Surrogate-model predictions for known or invented materials.

monoclinic Ca2GaSbO6 (P21/c), (001) surface plane, from the bulk band edges by ML-r2SCAN => VBM depth below vacuum 5.54 eV
CaSnO3/La0.5Bi0.5GaO3, coherently strained to (001)-oriented SrTiO3 by an ML model of a dielectric-dependent hybrid with spin–orbit coupling (remark: this method failed a lab check) => VBM of CaSnO3 relative to La0.5Bi0.5GaO3 -1.46 eV
ErGa3/4H-SiC(0001) stack by ML-r²SCAN with HSE06 band edges (remark: this method failed a lab check; 4f levels left out) => electron barrier height 1.26 eV
orthorhombic Li3Ru3Ge2 (Cmmm), (100) surface plane by ML-r2SCAN => E_surf 0.91 J m-2
tetragonal Hf2PbGeO8 (I-42m) by ML-r2SCAN => bulk modulus 194 GPa
monoclinic Ca6LaMg14Zn10 (C2/m) by ML-r2SCAN => formation energy per atom -0.16 eV per atom
trigonal ZnCoMnF6 (P-31c) by ML-r²SCAN+U+rVV10 => hole effective mass 7.6 m_0
Si-Al-O-N glass (cation ratio Si:Al = 90:10, N/(N+O) = 0.1) by ML-r²SCAN+rVV10 (remark: a learned potential made the glass) => energy of formation -2.74 eV per atom